Compound  Space group  System  Method  Remark  Result
rhombohedral Co5Fe2 (01-15)  R-3m, no. 166  -  ML-r2SCAN meta-GGA  -  work function Φ 4.7 eV
WSi2 contact on β-Ga2O3 (010)  -  -  ML-r²SCAN with HSE06 band edges  this method failed a lab check  barrier height Φ_Bn 0.4 eV
monoclinic O2S2SnSr2  C2/m, no. 12  Sn_S–S_Sn double antisite, charge: 0  ML-r2SCAN meta-GGA  -  ΔE for site exchange of a nearby atom pair 5.5 eV
interface between Ir (111) and C40-type VSi2 (0001)  -  -  ML-r²SCAN+rVV10  this method failed a lab check  interfacial work of separation 5.2 J/m²